Output of a DFT surrogate for known or invented materials (not calculations)

Task: estimate the ML-r2SCAN+rVV10 result for the (012) surface of TiSnO4 in Pm.
Answer: ionization potential 7.77 eV

Task: estimate the ML-DFT-r2SCAN result for the (101) facet of orthorhombic Ti3V4N8 in No. 53.
Answer: E_surf 1.90 J/m^2